Machine-learning estimates, not calculations

1. 4H-SiC, nitrogen–manganese defect pair (N_i–Mn_i): ML-predicted DFT-HSE06 pairing energy for Mn_i⁰ + N_i⁰ ⇌ (Mn_i–N_i)⁰ (positive means attraction) 2.38 eV
2. wurtzite ZnO, scandium–nitrogen defect pair (Sc_Zn–N_O): ML-predicted DFT-HSE06 (remark: shallow levels aren't counted) donor level (+/0) above E_v 0.7 eV
3. wurtzite GaN in P63mc, Lu on Ga's site next to interstitial Cr: surrogate DFT-HSE06 (remark: shallow levels aren't counted) triple donor level (3+/2+) above E_v 0.57 eV
4. α-Al2O3, chlorine–arsenic defect pair (Cl_O–As_Al): ML-DFT-HSE06 (remark: shallow levels aren't counted) double acceptor level (-/2-) above E_v 7.37 eV
5. HfZrO4 in Pc, beryllium–zinc defect pair (Be_i–Zn_Hf), ordered mixed crystal: ML-DFT-HSE06 (remark: shallow levels aren't counted) transition level (0/2-) above E_v 4.8 eV
6. cubic diamond (C), cobalt–chlorine defect pair (Co_i–Cl_i): ML-DFT-HSE06 pairing energy for Cl_i⁻ + Co_i⁰ ⇌ (Cl_i–Co_i)⁻ (positive means attraction) 1.79 eV
7. HfO2 in Pca21, Li on Hf's site next to Lu on Hf's site: ML-predicted DFT-HSE06 pairing energy for neutral defects (positive means attraction) 1.06 eV
8. zinc-blende CdTe in F-43m, Ni on Cd's site next to interstitial Ni: ML-predicted DFT-HSE06 pairing energy for p-type limit, E_F = E_v (positive means attraction) 0.1 eV
9. ZrSiO4 in I41/amd, Pt migration by the interstitial mechanism, zircon-type, charge +2: ML-DFT-r2SCAN migration barrier 1.06 eV
10. w-AlN, manganese–calcium defect pair (Mn_i–Ca_Al): ML-predicted DFT-HSE06 pairing energy for Ca_Al⁰ + Mn_i³⁺ ⇌ (Ca_Al–Mn_i)³⁺ (positive means attraction) 1.71 eV
11. GaSb in F-43m, Co migration by the interstitial mechanism, zinc-blende, charge 0: ML-predicted DFT-HSE06 migration barrier 0.28 eV
12. zinc-blende InP in F-43m, tantalum–gallium defect pair (Ta_In–Ga_In): estimated DFT-HSE06 pairing energy for E_F = E_v + E_g/2 (positive means attraction) 0 eV